Estimates, from a fitted model

EuAl2P2 (P63/mmc)'s room-temperature ML-estimated lattice constant a is 4.078 Å. Sr₂SmPO₆ (No. 225)'s room-temperature ML-estimated lattice constant a is 8.15 Å. NiTe0.96O0.04 (P63mc)'s room-temperature ML-estimated lattice constant a is 4.173 Å. CuCo₂O₃.₉Se₀.₁ (No. 227)'s room-temperature ML-estimated lattice constant a is 9.44 Å.